| Crystal | Symmetry | Case | Functional | Remark | Result |
|---|---|---|---|---|---|
| Nb7VSi4Ge4O32 | C2/c | - | ML-hybrid DFT (HSE06) | - | electronic permittivity 4.44 |
| amorphous Ti77Mg23 oxide | - | - | ML-r2SCAN with HSE06's shift | a learned potential made the glass; this method failed a lab check | predicted Tauc gap 4.13 eV |
| CaAl2Se4 | C2/m | - | ML-r2SCAN+rVV10 | - | bulk modulus 33.3 GPa |
| Ni3AgSnHgSe8S4 | I-4 | interstitial H | an ML model of the study of a defect (r2SCAN, against HSE06's band edges) | further charges may be stable | defect's formation energy in mid-gap, under the growth that favours it 0.94 eV |
| TaWAl$_{2}$ (102) | Pmc2$_{1}$, no. 26 | - | ML-RPBE | - | adsorption energy of OH by RPBE -1.31 eV |
| C2/m CuAl(10-1) on R-3m GeSb2Se4(0001) | - | - | ML-r2SCAN+rVV10 | this method failed a lab check | work of separation 0.86 J/m² |
| Rh$_{2}$Ni (111) | Cmcm, no. 63 | - | ML-DFT (r2SCAN) | - | surface energy 2.35 J/m² |
| ordered In$_{0.5}$Ga$_{1.5}$P$_{4}$O$_{13}$ | P6$_{3}$/mcm, no. 193 | gallium vacancy (VGa) | ML-hybrid DFT (HSE06) | further charges may be stable | transition level above valence band (0/-1) 1.40 eV |
| BaMgPI (0001) | R3m, no. 160 | - | ML-DFT (r2SCAN) | - | surface energy 0.25 J/m² |
| hexagonal GaN(11-20)/ZrOS(100) interface | - | - | ML-r2SCAN+rVV10 | this method failed a lab check | work of separation 2.13 J/m² |
| Pb$_{3}$O$_{2}$(OH)$_{2}$ | P-42$_{1}$c, no. 114 | - | ML-DFT (r2SCAN) | - | hole mass 3.8 m_e |
| P-4m2 AlGaAs2(112) [zincblende (110)] on Pca21 HfO2(110), fit 2 | - | - | ML-r2SCAN+rVV10 with HSE06 band edges | - | valence offset (film less substrate) 3.74 eV |
| Ba$_{3}$InSe$_{4}$I | I4/mcm, no. 140 | - | ML-r2SCAN+rVV10 | - | electron effective mass 0.51 electron masses |
| RaLaAlO4 | P212121 | - | ML-r2SCAN+rVV10 | - | bulk modulus 112 GPa |
| junction between AlAs$_{0.0625}$P$_{0.6875}$Sb$_{0.25}$ and SiGe (Ge fraction 0.34375), (001) orientation, at the in-plane lattice constant of GaAs | - | - | ML-HSE06 + SOC | this method failed a lab check | electron barrier from the first layer into the second -0.15 eV |
| film of PtIn$_{2}$ on 4H-SiC(0001) | - | - | ML-r2SCAN with HSE06 band edges | this method failed a lab check | electron barrier 1.53 eV |
| Lu$_{2}$RuIr$_{3}$ | P6$_{3}$/mmc, no. 194 | - | ML-DFT (r2SCAN) | - | formation energy -0.77 eV per atom |
| Ag$_{2}$CuSeBr$_{2}$ (010) | Imm2, no. 44 | - | ML-DFT (r2SCAN) | - | work function 5.87 eV |
| TeO$_{3}$(11-20)/ZnO(10-10) | - | - | ML-r2SCAN+rVV10 with HSE06 band edges | - | valence offset (film less substrate) -1.99 eV |
| CeHf$_{6}$O$_{14}$ | P-42$_{1}$m, no. 113 | - | ML-r2SCANh | - | electronic permittivity 4.79 |
| Au$_{2}$(SeO$_{3}$)$_{2}$(SeO$_{4}$) | Cmc2$_{1}$, no. 36 | cadmium replacing gold (CdAu) | ML-hybrid DFT (HSE06) | further charges may be stable | transition level above valence band (0/-1) 1.01 eV |
| amorphous FeNiZrAl alloy (atomic ratio Fe:Ni:Zr:Al = 49:36:13:2) | - | - | ML-DFT (r2SCAN) | a learned potential made the glass | formation energy -0.04 eV/atom |
| Cd2MnPaO6 | P-1 | (001) surface | ML-r2SCAN+U | - | surface energy 0.93 J/m² |
| TiGePoO₆ | C222₁, orthorhombic | - | ML-DFT (r2SCAN) | - | predicted band gap 2.73 eV |
| Na2MgSiSe4 | I-42m | - | ML-r2SCAN+rVV10 | without LO-TO splitting | highest zone-center phonon 421 cm⁻¹ |
| AlZr3Cu2 | P63/mmc | - | ML-r2SCAN+rVV10 | - | shear modulus 39.5 GPa |
| La2ScCoC | R-3 | (21-31) surface | an ML model of the study of adsorption in HSE06 (starting from r2SCAN's structures) | - | adsorption energy of H by HSE06 -1.02 eV |
| La$_{17}$Sn$_{6}$TaO$_{36}$ (100) | P1, no. 1 | - | ML-DFT (r2SCAN) | - | surface energy 0.63 J/m² |
| a-Si$_{17}$Y$_{14.7}$Mg$_{6}$O$_{62.2}$ | - | - | ML-DFT (r2SCAN) | a learned potential made the glass | predicted gap with tail states 4.56 eV |
| LiNbO$_{3}$ | P2$_{1}$, no. 4 | - | ML-DFT (r2SCAN) | - | electronic permittivity 4.63 |
| Na3PSe3S | R3c | - | ML-r2SCAN, quasi-harmonic to first order | - | mean linear thermal expansion at 300 K by r2SCAN 30.6 10⁻⁶/K |
| La$_{2}$RhAu (100) | Amm2, no. 38 | - | ML-RPBE | - | adsorption energy of H by RPBE -0.53 eV |